Values estimated by a neural network for possibly hypothetical materials (not calculations):

ML-RPBE predicts that trigonal Al1 Au8 Ca7 In2 Si6 (11$\bar{2}$0) (P3m1, No. 156) has a CH$_{3}$ adsorption energy (RPBE) of 0.45 eV.

an ML model of the study of adsorption in HSE06 (starting from r2SCAN's structures) gives orthorhombic Be1 C4 Nb6 (130) (Cmcm, No. 63) a hybrid-DFT (HSE06) adsorption energy for *O of -2.46 eV.